Recall: the ML-estimated C33 of ZrSr$_2$GeN$_4$ is 160 GPa.